Values estimated by a neural network for known or invented materials

ML-r²SCAN+U run on TiY2O5 (C2/c) finished: valence-band density-of-states effective mass = 6.2 m0
ML-r²SCAN run on LiSm2YTe5 (Fddd) finished: valence-band density-of-states effective mass = 0.68 m0
ML-r²SCAN+rVV10 run on Sr3Si2N4 (C2/c) finished: valence-band density-of-states effective mass = 2.34 m0
ML-r²SCAN+U+rVV10 run on Cd2MnBr6 (P-31m) finished: valence-band density-of-states effective mass = 6.2 m0
ML-r²SCAN+rVV10 run on Ce2H2BrF3 (P3m1) finished: valence-band density-of-states effective mass = 19.9 m0
ML-r²SCAN+rVV10 run on Al2PbI4Cl4 (P-43m) finished: valence-band density-of-states effective mass = 7.3 m0
ML-r²SCAN run on rubidium zirconate (Rb2ZrO3) (Cmcm) finished: valence-band density-of-states effective mass = 5.8 m0
ML-r²SCAN run on InLa3O6 (Cmc21) finished: valence-band density-of-states effective mass = 6.0 m0
ML-r²SCAN run on Sn6AcK2Cs2P6 (Im-3) finished: valence-band density-of-states effective mass = 1.62 m0
ML-r²SCAN+rVV10 run on Fr3CsCl4 (Cmmm) finished: valence-band density-of-states effective mass = 6.5 m0
ML-r²SCAN+rVV10 run on In2BaCl8 (P2/c) finished: valence-band density-of-states effective mass = 7.4 m0
ML-r²SCAN+rVV10 run on Rb2NaIrCl6 (P-3m1) finished: valence-band density-of-states effective mass = 8.8 m0
ML-r²SCAN+U run on GaNiF5 (P21/c) finished: valence-band density-of-states effective mass = 17.2 m0
ML-r²SCAN+rVV10 run on C8H7FO3 (Pc) finished: valence-band density-of-states effective mass = 9.2 m0
ML-r²SCAN+rVV10 run on CeNaSeO (R3m) finished: valence-band density-of-states effective mass = 25.3 m0
ML-r²SCAN run on Cu7Tl3Ge10N8O15 (Cm) finished: valence-band density-of-states effective mass = 6.6 m0
ML-r²SCAN run on BeCa2Ge2O7 (P21) finished: valence-band density-of-states effective mass = 8.6 m0
ML-r²SCAN+rVV10 run on AlBiSeS2 (P21/m) finished: valence-band density-of-states effective mass = 1.75 m0
ML-r²SCAN+rVV10 run on ScCa3As3 (Cmce) finished: valence-band density-of-states effective mass = 1.14 m0
ML-r²SCAN+rVV10 run on Rb3OBr (P63/mmc) finished: valence-band density-of-states effective mass = 9.2 m0
ML-r²SCAN+U run on Hg5Sn6Ba4F30 (Cmcm) finished: valence-band density-of-states effective mass = 5.8 m0
ML-r²SCAN+rVV10 run on ZrMgBa2Te5 (P4/m) finished: valence-band density-of-states effective mass = 0.97 m0
ML-r²SCAN+rVV10 run on molybdenum oxytetrachloride (MoOCl4) (I4) finished: valence-band density-of-states effective mass = 10.9 m0
ML-r²SCAN run on potassium bifluoride (KHF2) (R-3m) finished: valence-band density-of-states effective mass = 18.7 m0